Surrogate-model predictions

| compound | space group | case | method | result |
|---|---|---|---|---|
| wurtzite GaN | - | Li on Ga's site next to Sr on Ga's site | ML-predicted HSE06 | charge-neutral pair binding energy 1.83 eV |
| quartz (SiO2) | P3221 | Ge on the Si site paired with Se at an O site | ML-HSE06 | neutral-state association energy 0.53 eV |
| ferroelectric orthorhombic HfO2 | - | complex of Ni in place of one Hf atom and a vacant O site | estimated HSE06 | binding energy of the -4 complex 0.72 eV |
| Hf0.5Zr0.5O2 in hafnia's polar orthorhombic form, with Hf and Zr in alternate (001) planes | - | complex of Be on the Zr site and a Na atom occupying a Zr site | estimated HSE06 | binding energy in the neutral charge state 1.86 eV |
| hexagonal GeO2 | - | N on O's site next to Zn on Ge's site | ML-estimated HSE06 | fixed-charge binding energy for N_O(-1) + Zn_Ge(-2) → N_O–Zn_Ge(-3) -1.8 eV |
| diamond | - | Cu_i-F_i complex | surrogate HSE06 | binding energy (positive if they attract) (between neutral defects) 5.12 eV |
| monoclinic ZrO2 | - | complex of niobium substituting for zirconium and a Li_i interstitial | ML-predicted HSE06 | binding energy in the neutral charge state 1.11 eV |
| β-Ga2O3 | - | substitutional W on the Ga sublattice paired with a K_i interstitial | ML-predicted HSE06 | binding energy (positive if they attract) (W_Ga(0) + K_i(+1) → W_Ga–K_i(+1)) 0.1 eV |
| InGaZnO4 | P2/m | Be_Zn substitution paired with substitutional O on the Zn sublattice, an ordered alloy | ML-HSE06 | binding energy for E_F pinned at mid-gap 0.48 eV |
| wurtzite ZnO | - | complex of a Si_Zn substitution and a Cu_i interstitial | ML-HSE06 | binding energy when E_F lies at the valence band's top -1.94 eV |
| 4H-SiC | - | nearest-neighbor pair of N substituting for Si and F at a C site | surrogate HSE06 | pair binding energy (F_C(0) + N_Si(-1) → F_C–N_Si(-1)) 3.17 eV |
| MgO | Fm-3m | N_O substitutional defect with the F interstitial as its nearest neighbour | ML-HSE06 | defect-pair binding energy for N_O(+2) + F_i(+1) → N_O–F_i(+3) 2.84 eV |
| SiGe, ordered as zinc blende (the real alloy is random) | - | complex of Ba at a Si site and Sb on the Ge site | ML-estimated HSE06 | binding energy of the 0 complex 0.64 eV |
| cubic BAs | F-43m | molybdenum replacing a boron atom paired with interstitial oxygen | ML-predicted HSE06 | pair binding energy (Mo_B(0) + O_i(0) → Mo_B–O_i(0)) 0.44 eV |
| beta-Si3N4 | - | Ti at a Si site beside Ti at a Si site | estimated HSE06 | pair binding energy (Ti_Si(-1) + Ti_Si(0) → Ti_Si–Ti_Si(-1)) 0.35 eV |
| bixbyite Sc2O3 | - | P_O substitutional defect in the first coordination shell of Mg on the Sc sublattice | estimated HSE06 | binding energy (positive if they attract) (Mg_Sc(-1) + P_O(+3) → Mg_Sc–P_O(+2)) 1.82 eV |